Values estimated by a neural network for real and hypothetical materials (not calculations).

* crystalline MoW/a-Al₂O₃, with 4.5 interfacial O atoms per nm²: ML-r2SCAN meta-GGA (remark: a learned potential made the glass) W_sep (unrelaxed) 1.9 J m⁻²
* Be₃W/a-ZrO₂: ML-r2SCAN meta-GGA (remark: a learned potential made the glass) W_sep (unrelaxed) 3.4 J m⁻²
* crystalline Ta₃YN₄/a-Al₂O₃: ML-r2SCAN meta-GGA (remark: a learned potential made the glass) W_sep (unrelaxed) 1.5 J m⁻²
* Mo₃Ta/a-Al₂O₃: ML-r2SCAN meta-GGA (remark: a learned potential made the glass) W_sep (unrelaxed) 2.5 J m⁻²
* largely disordered Al₃Ir/a-HfO₂: ML-r2SCAN meta-GGA (remark: a learned potential made the glass) W_sep (unrelaxed) 2.6 J m⁻²
* Sr₃Mg/a-HfO₂: ML-r2SCAN meta-GGA (remark: a learned potential made the glass) W_sep (unrelaxed) 2.5 J m⁻²
* Zr₃Y/a-SiO₂: ML-r2SCAN meta-GGA (remark: a learned potential made the glass) W_sep (unrelaxed) 3.1 J m⁻²
* largely disordered Zn₃Be/a-ZrO₂, with 4.5 interfacial O atoms per nm²: ML-r2SCAN meta-GGA (remark: a learned potential made the glass) W_sep (unrelaxed) 3.7 J m⁻²
* Os₃Lu/a-ZrO₂: ML-r2SCAN meta-GGA (remark: a learned potential made the glass) W_sep (unrelaxed) 3.6 J m⁻²
* Ir₃Co/a-ZrO₂: ML-r2SCAN meta-GGA (remark: a learned potential made the glass) W_sep (unrelaxed) 2.0 J m⁻²
* GaV/a-Al₂O₃, with 2 interfacial O atoms per nm²: ML-r2SCAN meta-GGA (remark: a learned potential made the glass) W_sep (unrelaxed) 1.4 J m⁻²
* RePb/a-ZrO₂: ML-r2SCAN meta-GGA (remark: a learned potential made the glass) W_sep (unrelaxed) 0.2 J m⁻²